Properties predicted by machine learning for materials that may not exist:

Hf2Ga3/4H-SiC(000-1) by ML-r²SCAN -> interfacial energy σ 1.7 J/m²
HfRh3/ZnTe(110) by ML-r²SCAN -> interfacial energy σ 0.7 J/m²
Nb2Se3/ZnO(000-1) by ML-r²SCAN -> interfacial energy σ 0.3 J/m²
PdTe/3C-SiC(001) by ML-r²SCAN -> interfacial energy σ 1.2 J/m²
MoNi4/AlGaAs2(001) by ML-r²SCAN -> interfacial energy σ 0.8 J/m²
LaPd5/ZnS(110) by ML-r²SCAN -> interfacial energy σ -0.1 J/m²
Ta2Ni/AlN(0001) by ML-r²SCAN -> interfacial energy σ 2.6 J/m²
ErSi/In2AsP(110) by ML-r²SCAN -> interfacial energy σ -0.3 J/m²
TaB2 on CdTe(001) by ML-r²SCAN -> interfacial energy σ 1.3 J/m²
Mo3Si/GaN(000-1) by ML-r²SCAN -> interfacial energy σ 1.8 J/m²
ZrW2/GaN(000-1) by ML-r²SCAN -> interfacial energy σ -0.8 J/m²
NiGe/InGaAs2(110) by ML-r²SCAN -> interfacial energy σ 1.0 J/m²
Ti3AlC2/In2AsP(110) by ML-r²SCAN -> interfacial energy σ -0.9 J/m²
IrGe/β-Ga2O3(001) by ML-r²SCAN -> interfacial energy σ 1.5 J/m²
α-FeSi2/β-Ga2O3(-201) by ML-r²SCAN -> interfacial energy σ -1.1 J/m²
WN/AlGaAs2(110) by ML-r²SCAN -> interfacial energy σ -1.1 J/m²
Sc5Sn3/ZnO(000-1) by ML-r²SCAN -> interfacial energy σ -4.8 J/m²
WNi4 on β-Ga2O3(100) by ML-r²SCAN -> interfacial energy σ 2.3 J/m²
V3Si on CdS(10-10) by ML-r²SCAN -> interfacial energy σ 0.6 J/m²
V2B3/Cd2SeTe(001) by ML-r²SCAN -> interfacial energy σ 1.9 J/m²
Zr3Au/α-Ga2O3(0001) by ML-r²SCAN -> interfacial energy σ -4.5 J/m²
TiNi/Si(111) by ML-r²SCAN -> interfacial energy σ -0.4 J/m²
LuSi/ZnO(000-1) by ML-r²SCAN -> interfacial energy σ -5.4 J/m²
RuSb/In2AsP(001) by ML-r²SCAN -> interfacial energy σ 0.6 J/m²
SnP3/BAs(001) by ML-r²SCAN -> interfacial energy σ 0.6 J/m²
Tb/CdZnTe2(110) by ML-r²SCAN -> interfacial energy σ -2.1 J/m²
ScGa on GaP(110) by ML-r²SCAN -> interfacial energy σ -0.4 J/m²
BaSi6/AlSb(110) by ML-r²SCAN -> interfacial energy σ -0.2 J/m²
MoIr on AlN(000-1) by ML-r²SCAN -> interfacial energy σ 2.7 J/m²
ZrZn2/AlAs(001) by ML-r²SCAN -> interfacial energy σ 0.4 J/m²
CoIn3/3C-SiC(110) by ML-r²SCAN -> interfacial energy σ 2.1 J/m²
MgCu2/CdS(0001) by ML-r²SCAN -> interfacial energy σ -0.5 J/m²